ML estimates for materials that may not exist:

Q: What does ML-r2SCAN give for Ba3ZnNb32O56 (space group Pm)?
A: The estimated VBM–CBM gap is 0.09 eV.

Q: What does ML-r2SCAN+rVV10 give for a-Ti–N–O (67 at.% Ti, 27 at.% N and 6 at.% O, mass density 2.224 g cm⁻³) (remark: a learned potential made the glass)?
A: The formation energy relative to the pure elements is -1.25 eV/atom.

Q: What does ML-r2SCAN+rVV10 with HSE06 band edges give for the rhombohedral NaRhO2(0001)/cubic Ge(100) heterojunction, coincidence cell 2?
A: The valence-band edge of the film above that of the substrate is -1.44 eV.

Task: estimate the ML-r2SCAN result for Rb5Hg19 (space group I4/m, no. 87).
Answer: shear modulus of elasticity 5.3 GPa